Estimated by a model fitted to DFT

Q: What does ML-r²SCAN+rVV10 give for cubic YP (100) on top of cubic ScPt3 (111)?
A: The work of separation per unit area is 2.29 J m-2.

Task: estimate the ML-r²SCAN+rVV10 result for orthorhombic Cr3C2 (001) on top of tetragonal HfH2 (101).
Answer: work of separation per unit area 3.4 J m-2

Q: What does ML-r²SCAN+rVV10 give for tetragonal FePt (001) on top of tetragonal Cu2CdSnTe4 (001) (remark: this method failed a lab check: work of separation)?
A: The work of separation per unit area is 2.54 J m-2.

Task: estimate the ML-r²SCAN+rVV10 result for cubic NdPt2 (100) on top of cubic ZrW2 (100).
Answer: work of separation per unit area 5.12 J m-2

Q: What does ML-r²SCAN+rVV10 give for cubic Al (111) on top of cubic RuAl (110)?
A: The work of separation per unit area is 4.32 J m-2.

Q: What does ML-r²SCAN+rVV10 give for P63/mmc Ru(0001) on Fm-3m Co2FeAl(110)?
A: The work of separation per unit area is 4.82 J m-2.

Task: estimate the ML-r²SCAN+rVV10 result for cubic FeCo (110) on top of hexagonal Er (0001).
Answer: work of separation per unit area 3.66 J m-2

Task: estimate the ML-r²SCAN+rVV10 result for hexagonal Zn (0001) on top of rhombohedral Sb2Te3 (0001) (remark: this method failed a lab check: work of separation).
Answer: work of separation per unit area 0.47 J m-2

Task: estimate the ML-r²SCAN+rVV10 result for Cmcm Fe3Al2Si4(001) on P6/mmm NdGa2(0001).
Answer: work of separation per unit area 3.1 J m-2

Q: What does ML-r²SCAN+rVV10 give for cubic AlSb (110) on top of orthorhombic GeS (001)?
A: The work of separation per unit area is 0.43 J m-2.

Task: estimate the ML-r²SCAN+rVV10 result for orthorhombic YGe (001) on top of hexagonal SrCuAs (0001) (remark: this method failed a lab check: work of separation).
Answer: work of separation per unit area 1.15 J m-2

Q: What does ML-r²SCAN+rVV10 give for tetragonal Ir3Si (110) on top of tetragonal TiSb2 (101)?
A: The work of separation per unit area is 4.13 J m-2.